Hf2CrMg3N6(13-1) surface [C2/m] by ML-DFT (r2SCAN) → E_surf 1.27 J/m^2